Zr6IrPt2 (P-62m) by ML-DFT-r2SCAN -> shear elastic modulus 33.0 GPa
Bi₂AlS₄Cl (C2/m) by ML-DFT-HSE06 -> estimated E_g 2.49 eV
amorphous N₉Si₃₄Ta₂₆Y₃₁ (2.308 g/cc) by ML-r2SCAN+rVV10 (remark: a learned potential made the glass) -> Young's modulus E 121 GPa
Cd₁₄SnSe₁₆ (Cm) by ML-DFT-r2SCAN -> shear elastic modulus 14.4 GPa